These calculated values have been blurred a little, so none is exact.

Question: For Mg on Ga's site next to P on N's site in wurtzite GaN (P63mc) (remark: Mg_Ga–P_N can rearrange into a lower defect), what is the metastable trap level E_t − E_v (+2/+1) in approximate hybrid DFT (HSE06)? Answer: about 0.5 eV.
For Ga on Al's site next to Si on Al's site in alpha-Al2O3 (R-3c), the metastable acceptor ionization energy (0/-1) expected from approximate hybrid DFT (HSE06) is about 6.6 eV.
Using approximate DFT (r2SCAN), we find that the metastable trap level E_t − E_v (-3/-4) for the C_Si-Ge_Si complex in β-trisilicon tetranitride (remark: the host may rearrange around C_Si–Ge_Si(-4); some electrons of C_Si–Ge_Si(-4) may be the host's own; C_Si–Ge_Si(-4) may not be converged) is about 3.53 eV.
At the approximate DFT (r2SCAN) level, the metastable acceptor ionization energy (0/-1) for the Ga_Hf-Sc_Hf complex in ordered Hf₀.₅Zr₀.₅O₂ (Pc, an ordered alloy) (remark: the host may rearrange around Ga_Hf–Sc_Hf(0)) is 0.12 eV.
